# ML estimates for known or invented materials

[ML-r2SCAN meta-GGA] Mg2Zn3Se5 [C2]: electronic permittivity by r2SCAN = 5.38
[ML-r2SCAN meta-GGA] Hf2Fe12P7 [P-6]: plasma frequency = 0.97 eV
[ML-r2SCAN meta-GGA] YNi2Si3 [I4/mmm], (110) surface: surface energy = 1.66 J/m²
[ML-r2SCAN+rVV10] Sc(0001)/1L-MoSe2 junction: unrelaxed work of separation = 2.19 J/m²
[ML-r2SCAN+rVV10] amorphous Al50Sb13Te12Se25 (at.%) (remark: a learned potential made the glass): Young's modulus = 49.0 GPa
[ML-r2SCAN meta-GGA] ZrSc2SiP4(0001) surface [P63]: surface energy = 1.11 J/m²
[an ML model of a dielectric-dependent hybrid + spin-orbit coupling] β-In0.25Ga1.75O3–β-Al0.25In0.25Ga1.5O3 heterointerface grown on β-Al1.5In0.5O3(001) (remark: this method failed a lab check): electron barrier from the first layer into the second = 0.17 eV
[ML-r2SCAN meta-GGA] LaNiAl [P-6m2]: formation energy = -0.42 eV per atom
[ML-HSE06 hybrid DFT] Sr2VUO6 [P21/c]: predicted band gap = 1.85 eV
[ML-r2SCAN meta-GGA] La6NiGe2S14 [P3]: formation energy = -1.84 eV per atom
[ML-r2SCAN meta-GGA] Be3W on amorphous ZrO2 with 2 O/nm² between them (remark: a learned potential made the glass): unrelaxed work of separation = 3.70 J/m²
[ML-r2SCAN meta-GGA] ErGa3C3 [P63/mmc]: hole mass = 0.34 m_e
[ML-r2SCAN+rVV10] amorphous Ga26As55Te19 (at.%) (remark: a learned potential made the glass): Young's modulus = 38.7 GPa
[ML-r2SCAN with HSE06 band edges] SrZnO2 [Pnma], N on O's site (remark: further charges may be stable): transition level above valence band (0/-1) = 2.11 eV
[ML-r2SCAN+rVV10] CaY2O4 [P2/m] (remark: without LO-TO splitting): highest zone-center phonon = 578 cm⁻¹
[ML-r2SCAN meta-GGA] Gd2WO6 [P2/c]: mean lattice thermal conductivity with one isotope of each element at 300 K by the Boltzmann equation in r2SCAN = 4.4 W/(m K)